Predictions of a model fitted to DFT for materials that may not exist (not first-principles results).

1. orthorhombic Mg$_{3}$MnNiO$_{8}$P in Pmmn: ML-r2SCAN+U B$_{0}$ 152 GPa
2. tetragonal Bi$_{2}$Ge$_{3}$O$_{24}$S$_{3}$Si$_{3}$ in P4$_{2}$/nnm: ML-PBE0 estimated energy band gap 5.90 eV
3. orthorhombic O$_{6}$SSn$_{4}$ in Cmc2$_{1}$: ML-r2SCAN+rVV10 m$_{e}$* 0.91 m0
4. amorphous Se$_{0.41}$S$_{0.3}$Sb$_{0.24}$Ge$_{0.05}$: an ML model of a learned potential density 4.30 g/cc
5. BaZnGeSe4 in Ama2: ML-r2SCAN+rVV10 m$_{e}$* 0.49 m0
6. triclinic CoO$_{8}$RbS$_{2}$ in P-1, S–O exchange defect, charge: 0: ML-r2SCAN+U close anti-site pair energy 4.25 eV
7. triclinic Bi$_{4}$Fe$_{5}$O$_{15}$Sr in P-1, calculated at 300 K: ML-r2SCAN+U lattice thermal conductivity κ$_{pure}$ of isotopically pure material 1.80 W/m·K
8. cubic GaTe (110) in Pm-3m: ML-DFT (r2SCAN) γ$_{surf}$ 0.05 J/m^2
9. tetragonal CoMgTiZn in P4mm: ML-DFT (r2SCAN) formation energy -0.20 eV per atom
10. TiIr on GaAs(001): ML-DFT (r2SCAN) interfacial energy 0.82 J/m^2
11. monoclinic BiS$_{4}$Sb in C2/m: ML-r2SCAN and r2SCAN+rVV10 optical permittivity ε$_{opt}$ 9.3
12. Sr2LaTaO6 in Fmmm: ML-DFT (r2SCAN) (remark: without LO-TO splitting) highest phonon wavenumber at q = 0 (without LO–TO splitting) 782 1/cm